Learned estimates of DFT results for possibly hypothetical materials:

crystal; space group; system; functional; remark; result
PdPtCuSb; F-43m; -; ML-r2SCAN; -; free-carrier plasma frequency 6.56 eV
CaRhIn; P-62m; -; ML-r2SCAN; -; shear modulus of elasticity 28.1 GPa
Ga4Sb; R-3m; -; ML-r2SCAN; -; resistivity ρ at 300 K 13.2 μΩ cm
crystalline Mo–amorphous HfSiO4 interface, interfacial oxygen 7 nm⁻²; -; -; ML-r2SCAN; a learned potential made the glass; rigid work of separation 1.15 J/m^2
Zn2Ge2As3P; C2; -; ML-HSE06; -; high-frequency dielectric constant ε_∞ 11.4
PdZn–amorphous ZrO2 interface; -; -; ML-r2SCAN; a learned potential made the glass; rigid work of separation 1.03 J/m^2
Ni3Al4O9; P-1; -; ML-r2SCAN; -; hole eff. mass 9.1 mₑ
La3CoGa(001) surface; C2/m; -; ML-r²SCAN+rVV10; -; vacuum work function 2.76 eV
AgInS2; R-3m; Sr at the Ag position; ML-r²SCAN with HSE06 band edges; further charges may be stable; transition level ε(+1/0) measured from the VBM 0.89 eV
LaIn0.5Al0.5O3–AgSbO3 heterointerface grown on SrTiO3(001); -; -; an ML model of a dielectric-dependent hybrid + SOC; this method failed a lab check; valence band offset ΔE_v (positive if lower in AgSbO3) -0.79 eV
a-Si0.83Ta0.12Sc0.05O1.455N0.387; -; -; ML-HSE06; a learned potential made the glass; predicted band gap including tail states 3.85 eV
Bi3Pt on amorphous ZrO2 with 7 O/nm² between them; -; -; ML-r2SCAN; "a learned potential made the glass; this method failed a lab check"; metal gate effective work function 5.06 eV
CaGe(BO3)2(01-18) surface; R-3c; -; an ML model of the study of adsorption in HSE06 (starting from r²SCAN's structures); -; energy of adsorption of H2O from the Heyd–Scuseria–Ernzerhof (HSE06) functional -0.94 eV
Co; Fm-3m; dilute Al solute; ML-r2SCAN; -; E_sol relative to the pure solute element -0.96 eV
Sr2AuGa2; C2/m; -; ML-r2SCAN; -; shear modulus of elasticity 20.8 GPa
YbRhO3; Ibca; -; ML-HSEsol; -; formation enthalpy -2.18 eV per atom
Os(0001) on MgO(001) (rock salt structure); -; -; ML-r²SCAN+rVV10; this method failed a lab check; work of separation 0.82 J/m^2
Bi4TiS8; R-3m; -; ML-r²SCAN, quasi-harmonic to first order; -; mean linear thermal expansion coefficient at 300 K from r2SCAN 18.9 ×10⁻⁶ K⁻¹
1L phosphorene in contact with Ti(10-11); -; -; ML-r²SCAN+rVV10 with HSE06 band edges; this method failed a lab check; E_c − E_F at the interface 0.94 eV
a-Hf0.56Ca0.23B0.21O0.958N0.472; -; -; ML-r²SCAN+rVV10; a learned potential made the glass; material density 6.96 g/cm^3
W4PdAu3C2; P-3m1; -; ML-r2SCAN; -; shear modulus of elasticity 78 GPa
CaCu4O3; Ima2; -; ML-r2SCAN; -; formation enthalpy -1.14 eV per atom
crystalline MoAlN2–amorphous ZrO2 interface; -; -; ML-r2SCAN; "a learned potential made the glass; this method failed a lab check"; metal gate effective work function 3.65 eV
YRh3; R-3m; -; ML-r2SCAN; -; bulk modulus 185 GPa
Fr2EuF4; I4/mmm; -; ML-HSE06; -; predicted band gap 1.48 eV
Sr5P4; Cmce; -; ML-HSE06; -; high-frequency dielectric constant ε_∞ 7.06
RuAl/Ga2AsSb(110); -; -; ML-r2SCAN; -; interfacial energy per unit area (γ_int) 0.87 J/m^2
Hf3N2(100) surface; C2/m; -; ML-r2SCAN; -; surface energy σ 2.27 J/m^2
La2Mg3In6Si3O21; P2_1; -; ML-PBE0; -; ε(0) 14.0
cubic BaZrO3(110) on orthorhombic BaSiO3(001); -; -; ML-r²SCAN+rVV10; this method failed a lab check; work of separation 1.01 J/m^2
ZnSiP2; P-4m2; at 300 K; ML-r2SCAN; -; lattice contribution to thermal conductivity in the isotopically pure limit 44 W/m-K
amorphous Sb69Ti31 oxynitride with 22% N; -; -; ML-r2SCAN; a learned potential made the glass; predicted band gap including tail states 2.05 eV